Predictions of a model fitted to DFT for known or invented materials.

With ML-r²SCAN, we obtain for a ScNbRu2(1 1 0) slab (#123) a work function of 4.3 eV.
With ML-r²SCAN, we obtain for a Ba5Ge3(1 0 0) slab (#140) a work function of 2.0 eV.
With ML-r2SCAN+rVV10, we obtain for the (101) surface of LaTa4C4 (C2/m) a work function of 3.3 eV.
With ML-r²SCAN, we obtain for a La2SbO2(1 0 1) slab (#139) a work function of 3.5 eV.
Calculations on a PdBiSb(0 0 1) slab (#139) with ML-r2SCAN+rVV10 yield a work function of 4.3 eV.
With ML-GGA-PBEsol, we obtain for a GdMg3(10-10) slab (#194) a work function of 3.5 eV.
With ML-r²SCAN, we obtain for an Y3Se(1 1 1) slab (#86) a work function of 3.0 eV.
Calculations on the (10-10) surface of Au6Cd5 (P63/mcm) with ML-r²SCAN yield a work function of 4.4 eV.
With ML-r2SCAN+rVV10, we obtain for the (105) surface of Sc2BeC2 (I4/mmm) a work function of 3.7 eV.
With ML-r²SCAN, we obtain for the (0001) surface of CuCoTe6 (R-3) a work function of 4.8 eV.
With ML-r²SCAN, we obtain for the (102) surface of Ta16Al3 (C2/c) a work function of 4.0 eV.
Calculations on the (100) surface of Zr3Ti2As6W4N3 (Cmmm) with ML-r²SCAN yield a work function of 4.4 eV.
Calculations on a Ta2Te3S(0 1 0) slab (#2) with ML-r2SCAN+rVV10 yield a work function of 5.0 eV.
With ML-r²SCAN, we obtain for a SiZr3Te6(01-12) slab (#148) a work function of 4.7 eV.
With ML-r2SCAN+rVV10, we obtain for a LuCo2(1 5 0) slab (#64) a work function of 3.5 eV.
With ML-r²SCAN, we obtain for a TaCr2B2(2 0 1) slab (#127) a work function of 4.7 eV.